Machine-learning estimates (not calculations):

compound	symmetry	system	method	remark	result
Mo<sub>0.8</sub>Ta<sub>0.2</sub> glass	-	-	ML-r²SCAN	a learned potential made the glass	density (d) 11.36 g/cm^3
Ba1 Br1 Cl1 (011)	Pnma	-	ML-r2SCAN+rVV10	-	surface energy per unit area 0.40 J/m^2
Bi1 La1 O8 V2	I-4m2	-	ML-r²SCAN	-	high-frequency dielectric constant 4.66
C<sub>14</sub>H<sub>12</sub>ClAs<sub>5</sub>	P-1	-	ML-r2SCAN+rVV10	-	CBM effective mass 3.1 m_0
Cu1 Ga1 La1 O5 Sr1	Cm	-	ML-HSE06	-	predicted band gap 2.86 eV
Bi9AsP2O21	P-42m	-	ML-r²SCAN	without LO-TO splitting	highest-frequency Γ mode without LO–TO splitting 992 cm⁻¹
NaCl(100) deposited on BaSnO<sub>3</sub>(110), fit 2	-	-	ML-r2SCAN+rVV10 with HSE06 band edges	-	ΔE<sub>v</sub> (NaCl relative to BaSnO<sub>3</sub>) -0.38 eV
ordered Cs<sub>7.5</sub>K<sub>2.5</sub>Se<sub>3</sub>S<sub>2</sub>O<sub>20</sub>	P-4m2	-	ML-r²SCAN	-	hole effective mass 23.8 m_0
K<sub>2</sub>S<sub>3</sub>(110) deposited on SrSe(100)	-	-	ML-r2SCAN+rVV10 with HSE06 band edges	-	ΔE<sub>v</sub> (K<sub>2</sub>S<sub>3</sub> relative to SrSe) 0.06 eV
Cu5Ni5GeO12	P2/m	-	ML-r2SCAN+U+rVV10	-	predicted band gap 1.11 eV
Ti3BiN	Cmcm	neutral N vacancy, N-rich	ML-r²SCAN	-	formation enthalpy 4.09 eV
Ge<sub>62</sub>S<sub>12</sub>Te<sub>26</sub> glass	-	-	ML-r2SCAN with HSE06's shift	a learned potential made the glass; this method failed a lab check	predicted Tauc gap 0.36 eV
ordered TiGe<sub>0.75</sub>Si<sub>0.25</sub>	P2<sub>1</sub>/m	Ge vacancy (V<sub>Ge</sub>) diffusion, path: the easiest	ML-r2SCAN on a learned potential's paths	-	diffusion energy barrier 0.66 eV
Nd2 Se3 (100)	Fddd	-	ML-r2SCAN+rVV10	4f levels left out	valence band maximum below the vacuum level 5.39 eV
P42/mnm SnO2(101) on P4/nmm BiOF(001)	-	-	ML-r2SCAN+rVV10	this method failed a lab check	work of separation W<sub>sep</sub> 1.14 J/m^2
XeF<sub>4</sub>(10-2)/ScAl<sub>3</sub>(110) interface	-	-	ML-r2SCAN+rVV10	this method failed a lab check	work of separation W<sub>sep</sub> 5.67 J/m^2